Estimated by a model fitted to DFT

crystal	functional	remark	W_sep [J m-2]
Fm-3m TiN(100) on P-3m1 La2O2S(0001)	ML-r2SCAN+rVV10	this method failed a lab check: work of separation	0.9
SrAl4O7 (001)/YF3 (010)	ML-r2SCAN+rVV10	-	1.7
Fm-3m ZrN(100) on I222 Ag2BaSnSe4(001)	ML-r2SCAN+rVV10	this method failed a lab check: work of separation	1.2
Fe3O4 (111)/cubic La (111)	ML-r2SCAN+rVV10	-	2.7
CoAl (110) deposited on diamond-structured C (001)	ML-r2SCAN+rVV10	this method failed its lab check	3.1
PbBr2 (100)/MgTi2O5 (001)	ML-r2SCAN+rVV10	-	0.3
NiS (02-21)/CoAl (111)	ML-r2SCAN+rVV10	-	3.3
MoSi2 (101)/Ti5Si3 (10-11)	ML-r2SCAN+rVV10	-	3.7